compound & symmetry & system & method & remark & result \\
\hline
Pd in Al at 500 K & - & - & ML-DFT (r2SCAN) & - & grain-boundary segregation free energy ΔG_seg -0.38 eV \\
Ba3Se2Br2 & Pna2_1 & temperature: 300 & ML-r2SCAN+rVV10 & - & mean κ_lat at 300 K with no phonon–isotope scattering (r2SCAN phonon BTE) 0.85 W/mK \\
amorphous As71Y29 oxynitride with 28% N & - & - & ML-DFT (r2SCAN) & a learned potential made the glass & predicted energy gap including band tails 2.79 eV \\
BaSrB4F16 & Fmmm & - & ML-DFT (r2SCAN) & - & bulk modulus B 28.8 GPa \\
Ag4HgGe2S7 & Cc & H interstitial (H_i) & an ML model of the study of a defect (r2SCAN, against HSE06's band edges) & further charges may be stable & E_f(defect) at EF = (EV + EC)/2 for the most favorable chemical potentials 0.76 eV \\
Ag4TmPd15 & P4/mmm & - & ML-DFT (r2SCAN) & - & shear modulus μ 44.4 GPa \\
titanium & Im-3m & dilute limit of Sr doping & ML-DFT (r2SCAN) & - & dissolution energy from the elemental solute 3.03 eV \\
BaGa2O3S & P-1 & temperature: 300 & ML-DFT (r2SCAN) & - & mean κ_lat at 300 K with no phonon–isotope scattering (r2SCAN phonon BTE) 1.72 W/mK \\